Rough figures, taken from calculations and perturbed at random

With approximate HSE, we obtain for the silicon-fluorine pair (Si_Hf–F_O) in orthorhombic HfO2 in Pca21 an association energy (energy cost of separating the pair) for F_O^+ + Si_Hf^2- -> (F_O-Si_Hf)^- of 0.93 eV.

With approximate HSE, we obtain for the phosphorus-arsenic pair (P_N–As_N) in α-GaN an association energy (energy cost of separating the pair) for As_N^+ + P_N^+ -> (As_N-P_N)^2+ of 0.93 eV.

Calculations on the antimony-bismuth pair (Sb_Si–Bi_Si) in diamond cubic Si with approximate HSE yield an association energy (energy cost of separating the pair) for neutral defects of 0.05 eV.

With approximate HSE, we obtain for the oxygen-fluorine pair (O_i–F_O) in alpha-Al2O3 (remark: F_O–O_i(-1) has rearranged away from the named sites) an association energy (energy cost of separating the pair) for F_O^+ + O_i^2- -> (F_O-O_i)^- of 3.41 eV.

Calculations on the copper-magnesium pair (Cu_i–Mg_Si) in alpha-quartz SiO2 with approximate HSE (remark: Mg_Si–Cu_i(0) can rearrange into a lower defect; Mg_Si–Cu_i can rearrange into a lower defect; the host may rearrange around Mg_Si(0)) yield an association energy (energy cost of separating the pair) for neutral defects of 8.03 eV.

With approximate HSE, we obtain for the chlorine-carbon pair (Cl_O–C_O) in monoclinic Ga2O3 an association energy (energy cost of separating the pair) for neutral defects of 0.75 eV.